Machine-learning estimates for possibly hypothetical materials (not simulated directly).

| Formula | Symmetry | Method | Result |
|---|---|---|---|
| Fe₂Sn₃Au₃ | #38 | ML-DFT (r2SCAN) | E_coh with spin-orbit coupling 3.60 eV atom⁻¹ |
| ZrScSi2Ni6 | Cm | ML-DFT (r2SCAN) | energy of formation including the spin-orbit interaction -0.63 eV atom⁻¹ |
| Zn3TeSe2O4 | P21 | ML-r²SCAN+rVV10 shifted to the HSE06 gap | real refractive index (589 nm) 2.39 |
| Sr₅SeBr₄ | #87 | ML-r²SCAN+rVV10 | imaginary dielectric function ε_2(633 nm) 1.4 |